Ti3Sn7Te20 (P-1, triclinic); ML-r2SCANh; static relative permittivity 33